ML-r2SCAN with HSE06 band edges gives a Liᵢ center in monoclinic ZrF₄ (zirconium fluoride) [P2₁/c] (remark: further charges may be stable) a transition level above valence band (+1/0) of 6.95 eV.

ML-DFT-HSE06 predicts that Zr on Lu's site in LuTaO4 [C2/c] (remark: further charges may be stable) has a transition level above valence band (+1/0) of 4.96 eV.

ML-DFT-HSE06 gives S vacancy in CaPt2Ge4S6 [Pbca] (remark: further charges may be stable) a transition level above valence band (+1/0) of 0.63 eV.

ML-r2SCAN with HSE06 band edges gives a Mg_Na center in hexagonal NaPuO₂(CO₃) [P6₃/mmc] (remark: further charges may be stable) a transition level above valence band (+1/0) of 3.04 eV.

ML-r2SCAN+rVV10 with HSE06 band edges gives a P_Si center in orthorhombic SiS₂ (silicon(IV) sulfide) [Ibam] (remark: further charges may be stable) a transition level above valence band (+1/0) of 2.04 eV.

ML-r2SCAN+rVV10 with HSE06 band edges predicts that a S_Be center in cubic BeCd₃S₄ [P-43m] (remark: further charges may be stable) has a transition level above valence band (+1/0) of 0.89 eV.

ML-DFT-HSE06 predicts that an Al_Mg center in tetragonal Mg₂CdZnSe₄ [I-42m] (remark: further charges may be stable) has a transition level above valence band (+1/0) of 2.71 eV.

ML-DFT-HSE06 gives a H_N center in monoclinic C₉H₁₇NO₆ [P2₁] (remark: further charges may be stable) a transition level above valence band (+1/0) of 1.87 eV.

ML-DFT-HSE06 gives N vacancy in Mg2NbN3 [Cmc21] (remark: further charges may be stable) a transition level above valence band (+1/0) of 2.97 eV.

ML-DD-RSH-CAM gives Sr on Al's site in Sr2ScAlO5 [Ima2] (remark: further charges may be stable) a transition level above valence band (+1/0) of 1.25 eV.

ML-r2SCAN with HSE06 band edges predicts that a Cl_F center in rhombohedral CaSnF₆ [R-3] (remark: further charges may be stable) has a transition level above valence band (+1/0) of 2.05 eV.

ML-DFT-HSE06 gives a Te_In center in tetragonal BaGaInTe₄ [P4/nbm] (remark: further charges may be stable) a transition level above valence band (+1/0) of 0.97 eV.

ML-r2SCAN with HSE06 band edges gives a Sᵢ center in monoclinic Bi₄Sb₃AsS₁₆ [P2₁] (remark: further charges may be stable) a transition level above valence band (+1/0) of 0.74 eV.

ML-DD-RSH-CAM gives interstitial Ti in GaTiTaO6 [P-421m] (remark: further charges may be stable) a transition level above valence band (+1/0) of 4.36 eV.

ML-r2SCAN with HSE06 band edges predicts that Zr on Al's site in Ca2Al2Zr2O9 [Pbcn] (remark: further charges may be stable) has a transition level above valence band (+1/0) of 5.36 eV.

ML-r2SCAN with HSE06 band edges predicts that I on O's site in Ba2B4O13 [P21/c] (remark: further charges may be stable) has a transition level above valence band (+1/0) of 1.95 eV.

ML-DFT-HSE06 gives Cu on Nb's site in Au3NbTe4 [P-43m] (remark: further charges may be stable) a transition level above valence band (+1/0) of 0.01 eV.

ML-DFT-HSE06 gives interstitial Al in Na3AlAs2 [P21/c] (remark: further charges may be stable) a transition level above valence band (+1/0) of 1.32 eV.

ML-r2SCAN+rVV10 with HSE06 band edges predicts that a Sn_Bi center in rhombohedral Bi₂Te₂Se [R-3m] (remark: further charges may be stable) has a transition level above valence band (+1/0) of 0.28 eV.

ML-DFT-HSE06 gives a P_Al center in tetragonal InAlP₂ [I-42d] (remark: further charges may be stable) a transition level above valence band (+1/0) of 1.44 eV.

ML-r2SCAN with HSE06 band edges gives a V_Sn center in orthorhombic Ba₂Sn [Pnma] (remark: further charges may be stable) a transition level above valence band (+1/0) of 0.29 eV.

ML-r2SCAN with HSE06 band edges gives a La_Hg center in monoclinic Ag₂HgGeS₄ [Pc] (remark: further charges may be stable) a transition level above valence band (+1/0) of 1.53 eV.

ML-r2SCAN+rVV10 with HSE06 band edges gives a Ti_Te center in cubic Cu₃VTe₄ (copper vanadium telluride) [P-43m] (remark: further charges may be stable) a transition level above valence band (+1/0) of 0.38 eV.

ML-r2SCAN+rVV10 with HSE06 band edges gives a Bi_Ag center in monoclinic AgBi₂S₃Cl [P2₁] (remark: further charges may be stable) a transition level above valence band (+1/0) of 1.58 eV.